Estimates for ideal, clean interfaces

When cubic CdSe(110) with a monoclinic CoGe(100) overlayer is calculated with surrogate r2SCAN+rVV10 (remark: this method failed a lab check: work of separation), the work of separation is 1.01 J/m².
When cubic SrF2(110) with a rhombohedral RbLaO2(10-14) overlayer is calculated with surrogate r2SCAN+rVV10, the work of separation is 0.87 J/m².
When Pm-3m YAg(110) on P-3m1 SrMg2N2(0001) is calculated with surrogate r2SCAN+rVV10 (remark: this method failed a lab check: work of separation), the work of separation is 1.48 J/m².
When cubic antiperovskite Ca3PN(100) with a tetragonal PtS(110) overlayer is calculated with surrogate r2SCAN+rVV10, the work of separation is 1.83 J/m².
We ran surrogate r2SCAN+rVV10 on rhombohedral CsICl2(01-12) with a cubic antiperovskite Na3OCl(110) overlayer and found that its work of separation is 0.33 J/m².
We ran surrogate r2SCAN+rVV10 on cubic Ca(111) with a hexagonal ScB2(10-11) overlayer and found that its work of separation is 1.91 J/m².
We ran surrogate r2SCAN+rVV10 on P63/mmc TaS2(0001) on R-3m CuGaO2(11-20) (remark: this method failed a lab check: work of separation) and found that its work of separation is 0.66 J/m².
We ran surrogate r2SCAN+rVV10 on CuPd(110) on Ti2N(110) (anti-rutile structure) (remark: this method has passed no lab check, and failed one on pairs that react) and found that its work of separation is 3.66 J/m².
We ran surrogate r2SCAN+rVV10 on tetragonal V3B2(100) with an α-Al(111) overlayer and found that its work of separation is 3.8 J/m².
We ran surrogate r2SCAN+rVV10 on I4/mcm Ba3SiO5(001) on P-421m AgYTe2(001) and found that its work of separation is 1.26 J/m².
We ran surrogate r2SCAN+rVV10 on trigonal Ni2In3(0001) with an orthorhombic Ni3B(010) overlayer and found that its work of separation is 3.24 J/m².
When cubic MgS(100) with a monoclinic SrBi2O4(100) overlayer is calculated with surrogate r2SCAN+rVV10, the work of separation is 0.36 J/m².
We ran surrogate r2SCAN+rVV10 on monoclinic Nb2Se3(10-1) with a tetragonal NbP(001) overlayer and found that its work of separation is 2.5 J/m².
When tetragonal Mo5Si3(110) with an orthorhombic Pt3Ge2(100) overlayer is calculated with surrogate r2SCAN+rVV10, the work of separation is 4.11 J/m².
When Fm-3m Ca(111) on Pm-3m TbHg(111) is calculated with surrogate r2SCAN+rVV10, the work of separation is 1.57 J/m².
When tetragonal Mo2N(001) with a fcc Cu(100) overlayer is calculated with surrogate r2SCAN+rVV10, the work of separation is 2.99 J/m².